ML-HSE06 + spin-orbit coupling predicts that Al0.0625Ga0.9375As0.625P0.375/AlAsSb (25% Sb), strained to In0.25Ga0.75As (001) (remark: this method failed a lab check) has a valence-band offset (first layer minus the second layer) of 0.14 eV. ML-HSE06 + spin-orbit coupling gives InAsP (87.5% P)/In0.5Al0.0625Ga0.4375As, strained to InP (001) (remark: this method failed a lab check) a valence-band offset (first layer minus the second layer) of -0.33 eV. ML-HSE06 + spin-orbit coupling gives InAs/InGaP (87.5% In), strained to InP (110) (remark: this method failed a lab check) a valence-band offset (first layer minus the second layer) of 0.61 eV. ML-HSE06 + spin-orbit coupling gives InGaP (43.75% In)/InGaAs (18.75% In), strained to InP (001) (remark: this method failed a lab check) a valence-band offset (first layer minus the second layer) of -0.33 eV.